# Properties predicted by machine learning for materials that may not exist (not simulated directly)

Calculations on Yb on H-terminated diamond(001) with ML-r²SCAN with HSE06 band edges (remark: this method failed a lab check) yield an electron barrier of 3.64 eV.
With ML-r²SCAN with HSE06 band edges, we obtain for the CoSn2/InGaAs2 (110) metal-semiconductor junction (remark: this method failed a lab check) an electron barrier of 0.02 eV.
With ML-r²SCAN with HSE06 band edges, we obtain for the LaRu2/ZnTe (110) metal-semiconductor junction (remark: this method failed a lab check) an electron barrier of 0.69 eV.
Calculations on WB on H-terminated diamond(001) with ML-r²SCAN with HSE06 band edges (remark: this method failed a lab check) yield an electron barrier of 4.91 eV.
Calculations on the CrCo2Ga/AlGaAs2 (001) metal-semiconductor junction with ML-r²SCAN with HSE06 band edges (remark: this method failed a lab check) yield an electron barrier of 0.87 eV.
With ML-r²SCAN with HSE06 band edges, we obtain for the V3Pd/AlGaN2 (10-10) metal-semiconductor junction (remark: this method failed a lab check) an electron barrier of 1.60 eV.
With ML-r²SCAN with HSE06 band edges, we obtain for the RhIn/CdSe (000-1) metal-semiconductor junction (remark: this method failed a lab check) an electron barrier of 0.13 eV.
Calculations on Ni2Ga3 on ZnO(10-10) with ML-r²SCAN with HSE06 band edges (remark: this method failed a lab check) yield an electron barrier of 0.02 eV.
With ML-r²SCAN with HSE06 band edges, we obtain for the LaZn5/diamond (100) metal-semiconductor junction (remark: this method failed a lab check) an electron barrier of 4.39 eV.
With ML-r²SCAN with HSE06 band edges, we obtain for the TaSi2/ZnO (0001) metal-semiconductor junction (remark: this method failed a lab check) an electron barrier of -0.73 eV.
Calculations on La2Sn5 on H-terminated diamond(001) with ML-r²SCAN with HSE06 band edges (remark: this method failed a lab check) yield an electron barrier of 4.12 eV.
With ML-r²SCAN with HSE06 band edges, we obtain for the ScGe/GaAs (110) metal-semiconductor junction (remark: this method failed a lab check) an electron barrier of 0.47 eV.
With ML-r²SCAN with HSE06 band edges, we obtain for the Ta2Se/diamond (111) metal-semiconductor junction (remark: this method failed a lab check) an electron barrier of 3.99 eV.
Calculations on the Er/3C-SiC (100) metal-semiconductor junction with ML-r²SCAN with HSE06 band edges (remark: this method failed a lab check; 4f levels left out) yield an electron barrier of 0.41 eV.
With ML-r²SCAN with HSE06 band edges, we obtain for the Zr2Si/BeTe (001) metal-semiconductor junction (remark: this method failed a lab check) an electron barrier of 1.59 eV.
Calculations on the YAs/ZnO (10-10) metal-semiconductor junction with ML-r²SCAN with HSE06 band edges (remark: this method failed a lab check) yield an electron barrier of -0.10 eV.